Estimates for ideal, clean interfaces

| Crystal | Theory | Remark | Work of separation [J/m2] |
|---|---|---|---|
| Ti$_{2}$N(111) (anti-rutile type) covered by Pb(111) | estimated r²SCAN+rVV10 | this method has passed no lab check, and failed one on pairs that react | 1.63 |
| orthorhombic Cu$_{2}$ZnSiS$_{4}$(010) covered by monoclinic MnPS$_{3}$(001) | estimated r²SCAN+rVV10 | - | 0.26 |
| NaCl-type NaI(100) covered by monoclinic TaTe$_{2}$(20$\bar{1}$) | estimated r²SCAN+rVV10 | this method failed a lab check: work of separation | 0.22 |
| cubic YPt$_{3}$(100) covered by body-centered cubic Nb(100) | estimated r²SCAN+rVV10 | - | 5.18 |
| Nb$_{2}$C(01$\bar{1}$1) (anti-CdI2 type) covered by Os(0001) | estimated r²SCAN+rVV10 | this method has passed no lab check, and failed one on pairs that react | 4.8 |
| Li$_{3}$PO$_{4}$(010) (lithiophosphate type) covered by Tl(0001) | estimated r²SCAN+rVV10 | this method failed a lab check: a work of adhesion's change between two substrates | 0.36 |
| rhombohedral GeSb$_{2}$Te$_{4}$(0001) covered by face-centered cubic Au(111) | estimated r²SCAN+rVV10 | this method failed a lab check: work of separation | 0.73 |
| orthorhombic As$_{2}$O$_{5}$(100) covered by orthorhombic PtGeSe(010) | estimated r²SCAN+rVV10 | - | 0.89 |